{"compound": "ZnFe2O4 (ZFO)", "space_group": "R-3", "method": "ML-DFT-r2SCAN", "remark": "without LO-TO splitting", "ω_max(Γ) [cm^-1]": 755}
{"compound": "SnFeF4", "space_group": "P2_1/c", "method": "ML-r2SCAN+U", "remark": "without LO-TO splitting", "ω_max(Γ) [cm^-1]": 457}
{"compound": "Ga2Co14S3O21", "space_group": "I-42m", "method": "ML-r2SCAN+U", "remark": "without LO-TO splitting", "ω_max(Γ) [cm^-1]": 780}
{"compound": "KRu3H", "space_group": "P1", "method": "ML-DFT-HSE06", "remark": "without LO-TO splitting", "ω_max(Γ) [cm^-1]": 1080}
{"compound": "HfGa22As3N26", "space_group": "Pnma", "method": "ML-DFT-r2SCAN", "remark": "without LO-TO splitting", "ω_max(Γ) [cm^-1]": 815}
{"compound": "Cu2BeSiSe4", "space_group": "I-42m", "method": "ML-DFT-r2SCAN", "remark": "without LO-TO splitting", "ω_max(Γ) [cm^-1]": 504}
{"compound": "LaLuMgCuHSe4", "space_group": "P-1", "method": "ML-DFT-r2SCAN", "remark": "without LO-TO splitting", "ω_max(Γ) [cm^-1]": 1067}
{"compound": "Rb4As2S5", "space_group": "Cc", "method": "ML-r2SCAN+rVV10", "remark": "without LO-TO splitting", "ω_max(Γ) [cm^-1]": 399}